According to ML-r2SCAN+rVV10 with HSE06 band edges, monolayer GeS on Rh(111) (remark: this method failed a lab check) has an n-type SBH of 0.89 eV. At the ML-r2SCAN+rVV10 with HSE06 band edges level, PdBi2/ML SnS2 (remark: this method failed a lab check) shows an n-type SBH of 0.17 eV. At the ML-r2SCAN+rVV10 with HSE06 band edges level, monolayer HfSe2 on Au(100) (remark: this method failed a lab check) shows an n-type SBH of 0.27 eV. According to ML-r2SCAN+rVV10 with HSE06 band edges, PdBi2/ML GeSe (remark: this method failed a lab check) has an n-type SBH of 0.73 eV. At the ML-r2SCAN+rVV10 with HSE06 band edges level, VTe2/ML WS2 (remark: this method failed a lab check) shows an n-type SBH of 1.06 eV. According to ML-r2SCAN+rVV10 with HSE06 band edges, ZrSiTe/ML ZrS2 (remark: this method failed a lab check) has an n-type SBH of 0.29 eV. At the ML-r2SCAN+rVV10 with HSE06 band edges level, Sb (01-12)/ML α-In2Se3 (octahedral In down) (remark: this method failed a lab check) shows an n-type SBH of -0.41 eV. According to ML-r2SCAN+rVV10 with HSE06 band edges, V (110)/ML MoSSe (S side down) (remark: this method failed a lab check) has an n-type SBH of 0.77 eV. According to ML-r2SCAN+rVV10 with HSE06 band edges, Ag (111)/ML Sb2Te3 (remark: this method failed a lab check) has an n-type SBH of -0.32 eV. At the ML-r2SCAN+rVV10 with HSE06 band edges level, TiN (110)/ML WSe2 (remark: this method failed a lab check) shows an n-type SBH of 0.41 eV. At the ML-r2SCAN+rVV10 with HSE06 band edges level, Ir (100)/ML WS2 (remark: this method failed a lab check) shows an n-type SBH of 0.94 eV. According to ML-r2SCAN+rVV10 with HSE06 band edges, Mo (110)/ML PtTe2 (remark: this method failed a lab check) has an n-type SBH of 1.01 eV. At the ML-r2SCAN+rVV10 with HSE06 band edges level, Mo (100)/ML GaS (remark: this method failed a lab check) shows an n-type SBH of 1.46 eV. At the ML-r2SCAN+rVV10 with HSE06 band edges level, Rh (111)/ML GaSe (remark: this method failed a lab check) shows an n-type SBH of 1.07 eV. At the ML-r2SCAN+rVV10 with HSE06 band edges level, Cu (100)/ML WSi2N4 (remark: this method failed a lab check) shows an n-type SBH of 0.69 eV. According to ML-r2SCAN+rVV10 with HSE06 band edges, Ru (0001)/ML Bi2Se3 (remark: this method failed a lab check) has an n-type SBH of -0.78 eV.